* Te2AuCu4 (space group C2/m): ML-r²SCAN ρ × λ (best axis) 16.1 ×10⁻¹⁶ Ω m²
* Ca3VN3(001) on top of MgGeP2(110): ML-r²SCAN+rVV10 interface dipole (ID) -1.62 eV